Surrogate-model predictions for materials that may not exist:

* monoclinic Sr3LaAs2Te [C2, no. 5]: ML-r²SCANh predicted band gap 0.29 eV
* DyTl3 [Pm-3m]: ML-DFT-r2SCAN (remark: 4f levels left out) predicted band gap 0.00 eV